Estimates for ideal, clean interfaces

- Os(0001)/LaRh2(111): estimated r²SCAN+rVV10 work of separation W_sep 3.55 J/m2
- AuSn(0001)/Ru(10-10): estimated r²SCAN+rVV10 work of separation W_sep 3.39 J/m2
- BaTe2(112)/K2PdCl4(201): estimated r²SCAN+rVV10 work of separation W_sep 0.32 J/m2
- WN(0001)/Ti2InN(0001): estimated r²SCAN+rVV10 work of separation W_sep 6.86 J/m2
- Fm-3m NbC(100) on Fm-3m La(110): estimated r²SCAN+rVV10 work of separation W_sep 2.29 J/m2
- In(101) deposited on YVO4(110): estimated r²SCAN+rVV10 (remark: this method failed a lab check: a work of adhesion's change between two substrates) work of separation W_sep 0.45 J/m2
- TiAl(110)/Ag2F(10-10): estimated r²SCAN+rVV10 work of separation W_sep 3.03 J/m2
- Cd(0001) on S-ended Ti2SC(0001) (211 MAX structure): estimated r²SCAN+rVV10 (remark: this method has passed no lab check, and failed one on pairs that react) work of separation W_sep 1.22 J/m2
- FeAs2(101)/PbS(100): estimated r²SCAN+rVV10 work of separation W_sep 1.01 J/m2
- tetragonal MoO2(001)/W2B(001): estimated r²SCAN+rVV10 work of separation W_sep 3.69 J/m2
- Fm-3m YSe(100) on I41md TaP(001): estimated r²SCAN+rVV10 work of separation W_sep 2.33 J/m2
- Fm-3m Co2FeAl(110) on P-3m1 Ta2C(01-11): estimated r²SCAN+rVV10 work of separation W_sep 3.91 J/m2
- Y2BiO2(101)/Zr3Al3C5(0001): estimated r²SCAN+rVV10 work of separation W_sep 1.58 J/m2
- YB4(001)/Zr(10-10): estimated r²SCAN+rVV10 work of separation W_sep 5.67 J/m2
- Pm-3m TmAu(100) on P-3m1 HfS2(0001): estimated r²SCAN+rVV10 (remark: this method failed a lab check: work of separation) work of separation W_sep 1.81 J/m2
- MgPd(110)/Ti6O(0001): estimated r²SCAN+rVV10 work of separation W_sep 3.28 J/m2